compound, symmetry, system, method, remark, result
rock salt-structured KCl(001) with a Mo(110) overlayer, -, -, ML-r2SCAN+rVV10 with HSE06 band edges, -, electron barrier height 2.04 eV
MgS0.375Se0.625/Hg0.375Mg0.625S0.8125Te0.1875 on AlSb(110), -, -, ML-HSE06+SOC, this method failed a lab check, band offset VBM(MgS0.375Se0.625) − VBM(Hg0.375Mg0.625S0.8125Te0.1875) -0.75 eV
monolayer ZrS2/NbSe2, -, -, ML-r2SCAN+rVV10 with HSE06 band edges, this method failed a lab check, electron barrier height 0.69 eV
ζ-Fe2N-structured W2C(101) with an Ir(111) overlayer, -, -, ML-r2SCAN+rVV10, this method failed a lab check, work of separation (WoS) 4.64 J/m2
CaGdAlTiO6, "Pc, monoclinic", -, ML-DFT (r2SCAN), -, compression modulus 199 GPa
NaHf3N4, "C2/m, monoclinic", -, ML-DFT-PBEsol, -, compression modulus 204 GPa
Mn(H2AsO4)2·4H2O, "P-1, triclinic", -, ML-r2SCAN+U+rVV10, -, CBM effective mass 0.51 m0
AgCd2BiO4, "P-4, tetragonal", Ba dopant on a Cd site (Ba_Cd), ML-r2SCAN with HSE06 band edges, further charges may be stable, (0/-1) acceptor level above the valence band 1.87 eV
KRe4Te11Pt2W2, "R-3m, rhombohedral", -, ML-r2SCAN+rVV10, -, CBM effective mass 1.09 m0
rhombohedral Al2O3(0001) on trigonal SrMg2Bi2(0001), -, -, ML-r2SCAN+rVV10 with HSE06 band edges, -, band offset VBM(Al2O3) − VBM(SrMg2Bi2) -5.15 eV
amorphous B84N13H3 at 2.595 g/cm³, -, -, ML-DFT (r2SCAN), a learned potential made the glass, ε(0) 15.2
CsNaCdP2O7, "Pmc21, orthorhombic", -, ML-DFT (r2SCAN), -, estimated band gap 4.23 eV
"SiGe (Ge content 43.75%)/Si0.625Ge0.25Sn0.125 heterostructure, (001) orientation, at the in-plane lattice constant of Si", -, -, ML-HSE06+SOC, this method failed a lab check, band offset CBM(Si0.625Ge0.25Sn0.125) − CBM(Si0.5625Ge0.4375) -0.10 eV
Mg8AgZn2, "C2/m, monoclinic", -, ML-hybrid DFT (HSE06), -, estimated band gap 0.00 eV
MnBi2Sb3S7, "Cm, monoclinic", -, ML-r2SCAN+rVV10, without LO-TO splitting, highest optical phonon frequency at Γ 309 cm⁻¹
amorphous Si84Na9Zr7 oxide, -, -, ML-r2SCAN with HSE06's shift, a learned potential made the glass; this method failed a lab check, estimated optical band gap Eg from the Tauc plot 6.17 eV
amorphous Si84Sn16 oxide, -, -, ML-DFT (r2SCAN), a learned potential made the glass, ε(0) 4.78
SmYO3, "P3m1, trigonal", -, ML-DFT (r2SCAN), -, shear modulus G 54 GPa
ScB12 contact on InAlP2(110), -, -, ML-DFT (r2SCAN), -, interface energy 1.55 J/m2
FeB4 contact on diamond(100), -, -, ML-DFT (r2SCAN), -, interface energy 3.77 J/m2
Fe53Hg6Ge2Rh9(0001) slab, "R-3, rhombohedral", -, ML-DFT (r2SCAN), -, specific surface energy 1.24 J/m2
C5H4ClN3O2, "Pnma, orthorhombic", -, ML-r2SCAN+rVV10, -, formation energy per atom -0.14 eV atom⁻¹
HfNiIrIn, F-43m, -, ML-DFT (r2SCAN), -, compression modulus 188 GPa
orthorhombic ZrGe2(010)/cubic HfO2(110) contact, -, -, ML-r2SCAN+rVV10 with HSE06 band edges, this method failed a lab check, electron barrier height 1.23 eV